HgIn(11$\bar{2}$0)/MgV$_2$O$_6$(001)
functional: ML-r2SCAN+rVV10 with HSE06 band edges
remark: this method failed a lab check
Φ$_{Bn}$: 0.62 eV

junction between In$_{0.5}$Ga$_{0.5}$P and MgS (substrate: In$_{0.4375}$Ga$_{0.5625}$P(001))
functional: ML-HSE06+SOC
remark: this method failed a lab check
electron barrier from In$_{0.5}$Ga$_{0.5}$P into MgS: 0.44 eV

BaCu$_2$Ge$_3$O$_9$·H$_2$O (space group No. 63)
functional: ML-r2SCAN meta-GGA
bulk modulus B: 105 GPa

Pa2SnO6 (space group P-1)
functional: ML-r2SCAN meta-GGA
hole effective mass m$_p$*: 1.64 m₀

hafnium aluminum zirconium oxide glass (Al/(Hf+Al+Zr) = 0.27, Zr/(Hf+Al+Zr) = 0.16)
functional: ML-r2SCAN+rVV10
remark: a learned potential made the glass
Young's modulus (Y): 151 GPa

La$_7$BPd$_8$Se$_8$ (space group No. 87), (310) face
functional: ML-r2SCAN meta-GGA
electron work function: 3.38 eV

Sr2Ga3 (space group P-3m1), (01-11) surface
functional: an ML model of the study of adsorption in HSE06 (starting from r2SCAN's structures)
energy of sulfur adsorption with the Heyd–Scuseria–Ernzerhof (HSE06) functional: -2.33 eV

Sc$_2$Ge$_2$Al$_5$ (space group No. 123)
functional: ML-r2SCAN meta-GGA
plasma frequency: 5.15 eV

La$_4$Zn$_4$GaAg$_2$Au (space group No. 160)
functional: ML-r2SCAN meta-GGA
plasma frequency: 2.90 eV

amorphous Zn40Si38Hf22 oxynitride with 46% N
functional: ML-r2SCAN+rVV10
remark: a learned potential made the glass
formation energy relative to the pure elements: -1.89 eV atom⁻¹

Pd$_7$Cu$_4$Ag (space group No. 12), (001) face
functional: ML-r2SCAN meta-GGA
r²SCAN adsorption energy of NH$_3$: -0.86 eV

TbRhAl (space group No. 62)
functional: ML-r2SCAN meta-GGA
plasma frequency: 3.57 eV

LiNiSbS3 (space group P212121), Li on Ni's site, in the growth that favours it most
functional: ML-r2SCAN with HSE06 band edges
remark: further charges may be stable
midgap formation energy: 0.63 eV

Sc$_4$PtCu$_2$W (space group No. 166), W/Pt site exchange, charge: 0
functional: ML-r2SCAN meta-GGA
site-exchange energy for two neighboring atoms: 0.43 eV

Y$_3$Pt$_8$Ag (space group No. 160)
functional: ML-r2SCAN meta-GGA
bulk modulus B: 178 GPa

Ta$_3$Be$_2$AlC (space group No. 227)
functional: ML-r2SCAN meta-GGA
plasma frequency: 1.92 eV

RbNa2VO4 (space group I-42m)
functional: ML-r2SCAN meta-GGA
effective mass of electrons: 2.8 m₀

Sc$_2$TiPd$_3$ (space group No. 139), (310) face
functional: ML-r2SCAN meta-GGA
surface energy: 1.46 J/m^2

Ca3Cd on amorphous Al2O3 with 4.5 O/nm² between them
functional: ML-r2SCAN meta-GGA
remark: a learned potential made the glass
work of separation with slabs frozen at the interface geometry: 2.62 J/m^2

Au4Cu3Sb (space group Pmma), (221) surface
functional: ML-r2SCAN+rVV10
surface energy: 1.07 J/m^2

Ca$_5$Ga$_3$ (space group No. 140)
functional: ML-r2SCAN, quasi-harmonic to first order
mean linear thermal expansion coefficient at 300 K from r2SCAN: 18.2 ppm/K

a-SiO$_2$/a-HfO$_2$ heterostructure with a ternary oxide interlayer of 75 cation% Nb and 25 cation% Ge
functional: ML-r2SCAN meta-GGA
remark: a learned potential made the glass; this method failed a lab check; the HfO2 is largely crystalline
change in threshold voltage: -0.188 V

junction between Al$_{0.375}$Ga$_{0.625}$P$_{0.5}$Sb$_{0.5}$ and In$_{0.4375}$Al$_{0.5625}$As$_{0.5}$P$_{0.5}$ (substrate: GaAs(110))
functional: ML-HSE06+SOC
remark: this method failed a lab check
hole barrier from Al$_{0.375}$Ga$_{0.625}$P$_{0.5}$Sb$_{0.5}$ into In$_{0.4375}$Al$_{0.5625}$As$_{0.5}$P$_{0.5}$: 0.68 eV

CrFeB2Au2S7 (space group P-3m1)
functional: ML-r2SCAN+rVV10
effective mass of electrons: 1.55 m₀